Calculated results with some random noise added

{"compound": "4H-SiC", "space_group": "P63mc", "system": "interstitial H next to interstitial N", "method": "approximate HSE06", "remark": "N_i can rearrange into a lower defect", "binding energy at E_F = mid-gap [eV]": 2.99}
{"compound": "silicon", "system": "Zn substituting for Si with N on the Si sublattice as its nearest neighbour", "method": "approximate HSE06", "charge-conserving binding energy for N_Si(0) + Zn_Si(-1) → N_Si–Zn_Si(-1) [eV]": 1.91}